Output of a DFT surrogate for known or invented materials (not calculations)

When B1 MgO(100) covered by body-centered cubic Nb(110) is calculated with ML-r2SCAN+rVV10 with HSE06 band edges (remark: this method failed a lab check), the Ec − EF at the interface is 2.61 eV. We ran ML-r2SCAN+rVV10 with HSE06 band edges on rhombohedral InGaZnO4(11-20) covered by monoclinic Pt6Si5(001) (remark: this method failed a lab check) and found that its Ec − EF at the interface is 0.01 eV.